Neural-network predictions

ML-DFT (r2SCAN) run on MgGeUO6 in P312 finished: conduction-band polaron mass = 14 m_0
ML-DFT (r2SCAN) run on AlCsO2 in Fd-3m finished: conduction-band polaron mass = 0.7 m_0